ML estimates (not calculations):

formula; symmetry; method; estimated bandgap [eV]
W2Ti3O12; P321; an ML model of an optimally tuned hybrid with spin-orbit coupling; 3.98
triclinic RaSrMg2Cd2P4; P-1; ML-DD-r2SCANH with spin-orbit coupling; 1.90